Machine-learning estimates, not calculations

| Crystal | Functional | Interface separation energy [J m⁻²] |
|---|---|---|
| orthorhombic Y3Ge5(001) covered by tetragonal ZrH2(101) | ML-r2SCAN+rVV10 | 2.04 |